# ML estimates for materials that may not exist

When amorphous Al50Si50 oxynitride with 23% N is calculated with ML-r2SCAN+rVV10 (remark: a learned potential made the glass), the density is 2.8 g/cm³. When amorphous Si–As–Se (19 at.% Si, 6 at.% As and 75 at.% Se) is calculated with ML-r2SCAN+rVV10 (remark: a learned potential made the glass), the density is 3.7 g/cm³.